Estimates for ideal, clean interfaces

formula & method & remark & work of separation [J/m2] \\
\hline
P21/c Pb2O3(100) on F-43m InSb(110) & estimated r2SCAN+rVV10 & - & 0.64 \\
Ta$_{2}$N(10$\bar{1}$0) [P$\bar{3}$1m] deposited on AlP(110) [F$\bar{4}$3m] & estimated r2SCAN+rVV10 & this method failed a lab check: work of separation & 2.39 \\
HfN(100) [Fm$\bar{3}$m] deposited on CaCO$_{3}$(21$\bar{3}$4) [R$\bar{3}$c] & estimated r2SCAN+rVV10 & this method failed a lab check: work of separation & 1.34 \\
ZrRu(111) [Pm$\bar{3}$m] deposited on W(111) [Pm$\bar{3}$n] & estimated r2SCAN+rVV10 & - & 5.37 \\
RuAl(110) on PbWO4(101) (scheelite structure) & estimated r2SCAN+rVV10 & this method failed a lab check: a work of adhesion's change between two substrates & 0.75 \\
NaCl(001) (rock salt type) with a W(110) overlayer & estimated r2SCAN+rVV10 & this method failed a lab check: a work of adhesion's change between two substrates & 0.4 \\
RhSi(100) [P2$_{1}$3] deposited on ZrGe$_{2}$(010) [Cmcm] & estimated r2SCAN+rVV10 & - & 2.61 \\
TiO$_{2}$(101) (anatase structure) with a Li(110) overlayer & estimated r2SCAN+rVV10 & this method failed a lab check: a work of adhesion's change between two substrates & 2.12 \\
LiF(110) (rock salt type) with an Al(111) overlayer & estimated r2SCAN+rVV10 & this method failed a lab check: a work of adhesion's change between two substrates & 0.48 \\
LaCu$_{2}$(10$\bar{1}$1) [P6/mmm] deposited on SrGa$_{4}$O$_{7}$(110) [C2/c] & estimated r2SCAN+rVV10 & this method failed a lab check: work of separation & 2.12 \\
RbI(110) [Fm$\bar{3}$m] deposited on TlCl(110) [Pm$\bar{3}$m] & estimated r2SCAN+rVV10 & - & 0.27 \\
WN(10$\bar{1}$0) [P$\bar{6}$m2] deposited on Pd$_{3}$Sn(111) [Pm$\bar{3}$m] & estimated r2SCAN+rVV10 & - & 1.45 \\
ZnTiO$_{3}$(10$\bar{1}$4) (ilmenite type) with an Au(001) overlayer & estimated r2SCAN+rVV10 & this method failed a lab check: a work of adhesion's change between two substrates & 0.78 \\
BaZrN$_{2}$(001) [P4/nmm] deposited on Sc$_{2}$O$_{2}$S(0001) [P6$_{3}$/mmc] & estimated r2SCAN+rVV10 & - & 0.68 \\
MgBe$_{2}$N$_{2}$(0001) [P$\bar{3}$m1] deposited on AlF$_{3}$(01$\bar{1}$2) [R$\bar{3}$c] & estimated r2SCAN+rVV10 & - & 0.43 \\
BaNb$_{7}$O$_{9}$(001) [P4/mmm] deposited on Hf(10$\bar{1}$1) [P6$_{3}$/mmc] & estimated r2SCAN+rVV10 & - & 2.84 \\
Nb$_{3}$Au(110) [Pm$\bar{3}$n] deposited on NdMg$_{2}$(111) [Fd$\bar{3}$m] & estimated r2SCAN+rVV10 & - & 2.97 \\
Pm-3m AuZn(111) on Fm-3m K2Te(111) & estimated r2SCAN+rVV10 & this method failed a lab check: work of separation & 0.6 \\
LiPb(10$\bar{1}$1) [R$\bar{3}$m] deposited on GeO$_{2}$(100) [P4$_{2}$/mnm] & estimated r2SCAN+rVV10 & this method failed a lab check: work of separation & 1.2 \\
Na$_{2}$O(110) (antifluorite type) with a TiN(001) overlayer & estimated r2SCAN+rVV10 & this method failed a lab check: a work of adhesion's change between two substrates & 1.14 \\
RbTmO$_{2}$(10$\bar{1}$1) [R$\bar{3}$m] deposited on SrMoO$_{4}$(101) [I4$_{1}$/a] & estimated r2SCAN+rVV10 & - & 0.71 \\
P63/m Nb3Te4(10-10) on I-42m Cu2ZnGeS4(110) & estimated r2SCAN+rVV10 & this method failed a lab check: work of separation & 0.92 \\
PdSi(011) [Pnma] deposited on Lu(10$\bar{1}$0) [P6$_{3}$/mmc] & estimated r2SCAN+rVV10 & - & 4.11 \\
ThRh$_{3}$(100) [Pm$\bar{3}$m] deposited on ScRh$_{3}$(100) [Pm$\bar{3}$m] & estimated r2SCAN+rVV10 & - & 5.52 \\
ZrSi$_{2}$(010) [Cmcm] deposited on Co$_{2}$B(101) [I4/mcm] & estimated r2SCAN+rVV10 & - & 4.44 \\
InBi(001) [P4/nmm] deposited on ScPt$_{3}$(100) [Pm$\bar{3}$m] & estimated r2SCAN+rVV10 & - & 2.63 \\
RuSi(110) (caesium chloride type) with a Ca(001) overlayer & estimated r2SCAN+rVV10 & this method has passed no lab check, and failed one on pairs that react & 2.07 \\
Tb(0001) [P6$_{3}$/mmc] deposited on HfB$_{2}$(10$\bar{1}$1) [P6/mmm] & estimated r2SCAN+rVV10 & - & 3.52 \\
MoO$_{2}$(100) [P4$_{2}$/mnm] deposited on Sr$_{3}$V$_{2}$O$_{8}$(0001) [R$\bar{3}$m] & estimated r2SCAN+rVV10 & this method failed a lab check: work of separation & 0.75 \\
Mo$_{2}$B(001) [I4/mcm] deposited on YPt$_{2}$(100) [Fd$\bar{3}$m] & estimated r2SCAN+rVV10 & - & 4.07 \\
Fm-3m Cu(111) on Cmcm NbB(111) & estimated r2SCAN+rVV10 & - & 3.7 \\
Nb$_{3}$Sn(100) [Pm$\bar{3}$n] deposited on Sb$_{2}$S$_{3}$(100) [Pnma] & estimated r2SCAN+rVV10 & this method failed a lab check: work of separation & 2.6 \\